Surrogate-model predictions

TaN-terminated tantalum nitride (10−11) (tungsten carbide type)–iron(110) interface by estimated r2SCAN+rVV10 (remark: this method has passed no lab check, and failed one on pairs that react) -> work of separation 4.15 J/m²
cubic holmium monotelluride (100)/trigonal zirconium disulfide (0001) interface by estimated r2SCAN+rVV10 (remark: this method failed a lab check: work of separation) -> work of separation 0.83 J/m²
F-43m BAs(110) on Pn-3m Ag2O(110) by estimated r2SCAN+rVV10 -> work of separation 1.35 J/m²
Fm-3m Al(110) on I4/mcm Ni2B(110) by estimated r2SCAN+rVV10 -> work of separation 4.19 J/m²
orthorhombic Ir<sub>2</sub>Si(100)/B2 YAg(110) interface by estimated r2SCAN+rVV10 -> work of separation 4.09 J/m²
orthorhombic strontium bismuth tantalate (100)/cubic copper niobium selenide (100) interface by estimated r2SCAN+rVV10 -> work of separation 0.64 J/m²
B2 TiTc(110)/trigonal CaCd<sub>2</sub>P<sub>2</sub>(10-11) interface by estimated r2SCAN+rVV10 (remark: this method failed a lab check: work of separation) -> work of separation 2.64 J/m²
tetragonal tribarium silicate (110)/monoclinic lanthanum niobate (010) interface by estimated r2SCAN+rVV10 -> work of separation 1.53 J/m²
β-W(110)/hexagonal LaZn<sub>5</sub>(11-21) interface by estimated r2SCAN+rVV10 -> work of separation 3.37 J/m²
hexagonal Ti<sub>2</sub>AlC(0001)/trigonal Mg<sub>4</sub>Ta<sub>2</sub>O<sub>9</sub>(0001) interface by estimated r2SCAN+rVV10 (remark: this method failed a lab check: work of separation) -> work of separation 2.37 J/m²
P-31m Ta2N(11-2-1) on I4/mmm HfH2(101) by estimated r2SCAN+rVV10 -> work of separation 3.21 J/m²
fcc rhodium(100)/CaFe2O4-type strontium indate (001) interface by estimated r2SCAN+rVV10 (remark: this method failed a lab check: work of separation) -> work of separation 1.99 J/m²